Properties predicted by machine learning for known or invented materials

Compound	Theory	Remark	Work of separation [J/m²]
orthorhombic Cu2SnTe3 (010)/tetragonal Si3Ge (210) [diamond structure (310)] junction	ML-r²SCAN+rVV10	this method failed a lab check	1.3
tetragonal Hf3Te2 (001)/ferroelectric orthorhombic ZrO2 (100) junction	ML-r²SCAN+rVV10	this method failed a lab check	0.4
P-6m2 MoP(10-11) on P4/nmm ThOS(001)	ML-r²SCAN+rVV10	this method failed a lab check	1.6
hexagonal YB2 (10-11)/orthorhombic InGaN2 (100) [wurtzite (11-20)] junction	ML-r²SCAN+rVV10	this method failed a lab check	2.6
α-B6O (10-11)/cubic BAs (111)B junction	ML-r²SCAN+rVV10	this method failed a lab check	3.2
cubic CoSi2 (110)/orthorhombic MgGeN2 (010) junction	ML-r²SCAN+rVV10	this method failed a lab check	2.2
rhombohedral AlF3 (11-20)/cubic Si (100) junction	ML-r²SCAN+rVV10	this method failed a lab check	0.7
eulytite-type Bi4Ge3O12 (100)/hexagonal HfB2 (11-20) junction	ML-r²SCAN+rVV10	this method failed a lab check	2.8
P63/mmc Lu(0001) on Pm-3m PrHg(111)	ML-r²SCAN+rVV10	this method failed a lab check	2.3
hexagonal CdS (11-20)/tetragonal BaTe3 (100) junction	ML-r²SCAN+rVV10	this method failed a lab check	0.4
tetragonal MoSi2 (001)/orthorhombic ScSi (010) junction, fit 3	ML-r²SCAN+rVV10	this method failed a lab check	2.6
bcc Cr (100)/cubic Cs2PbCl6 (110) junction	ML-r²SCAN+rVV10	this method failed a lab check	1.7